A fitted model's guesses for real and hypothetical materials:

According to ML-r2SCAN+rVV10 and r2SCAN, C10H4F2 (P21/c) has a wavenumber of the highest-lying longitudinal polar phonon of 3136 cm^-1.

According to ML-r2SCAN meta-GGA, Al5V17Nb2 (P4mm) has a net magnetization of 0.001 μB per atom.

At the ML-r2SCAN+rVV10 shifted to the HSE06 gap level, Ag2CuBr2F2 (Cmce) shows a 589 nm absorption coefficient due to k-conserving transitions of 0.0 per μm.

At the ML-r2SCAN+U shifted to the HSE06 gap level, PbTi3(GaO3)4 (C2) shows a refractive index at 589 nm of 2.26.

At the ML-r2SCAN meta-GGA level, CaSc2Sb2 (P4/mbm) shows a net magnetization of 0.021 μB per atom.

At the ML-r2SCAN shifted to the HSE06 gap level, Y5O4(SeO3)2Cl3 (C2/m) shows a refractive index at 589 nm of 1.92.

According to ML-r2SCAN meta-GGA, Zr3InAl3Si2 (P-62m) has a reflectance at 450 nm of 51.5 %.

According to ML-r2SCAN meta-GGA, CoNi9Rh2 (P4/mmm) has an E_form (SOC) of 0.00 eV per atom.

At the ML-r2SCAN meta-GGA level, InSc2Ru5Si2 (Pmmm) shows an E_coh of 5.78 eV per atom.

According to ML-r2SCAN meta-GGA, BaZr2Al2CuRh (P4/nmm) has a width of the hyperbolic region of 0.000 eV.

According to ML-r2SCAN meta-GGA, RbAu3Ga2 (Pnma) has a net magnetization of 0.000 μB per atom.

According to ML-r2SCAN+rVV10, C16H24RuN2O14S2 (P-1) has an energy offset of the next same-spin conduction band of 0.09 eV.